1. Ti24Ni3IrPd4 in P63mc: ML-DFT-r2SCAN highest plasma frequency 1.5 eV
2. ZnRuO4 in P2/c: ML-r2SCAN shifted to the HSE06 gap birefringence at long wavelengths 0.6